Estimated by a model fitted to DFT

According to ML-r²SCAN+rVV10, Fm-3m YP(100) on Pm-3m KMgH3(100) (remark: this method failed a lab check: work of separation) has a work of separation of 0.4 J/m².
At the ML-r²SCAN+rVV10 level, TiO(001) on Ir(100) shows a work of separation of 4.7 J/m².
At the ML-r²SCAN+rVV10 level, Co3O4(110) on CaF2(110) shows a work of separation of 1.2 J/m².
According to ML-r²SCAN+rVV10, NdGa2(0001) on Ni3Se2(10-11) has a work of separation of 2.3 J/m².
At the ML-r²SCAN+rVV10 level, Ag(111) on LaCuO3(11-20) shows a work of separation of 1.6 J/m².
At the ML-r²SCAN+rVV10 level, P63/m LaBr3(10-10) on Immm Li2PdO2(011) shows a work of separation of 0.3 J/m².
According to ML-r²SCAN+rVV10, Fm-3m AcH2(110) on Fd-3m PrMg2(110) has a work of separation of 1.5 J/m².
At the ML-r²SCAN+rVV10 level, RbLaS2(10-14) on NbFeSb(110) shows a work of separation of 1 J/m².
At the ML-r²SCAN+rVV10 level, In(101) on Si(100) (remark: this method failed a lab check: work of separation) shows a work of separation of 1.5 J/m².
At the ML-r²SCAN+rVV10 level, Pm-3m Sc3InN(100) on Fm-3m TaN(100) shows a work of separation of 4 J/m².
According to ML-r²SCAN+rVV10, Ga(010) on Nb2C(01−11) (anti-CdI2 structure) (remark: this method has passed no lab check, and failed one on pairs that react) has a work of separation of 2.8 J/m².
At the ML-r²SCAN+rVV10 level, NbTe4(111) on TiIr3(111) shows a work of separation of 2.5 J/m².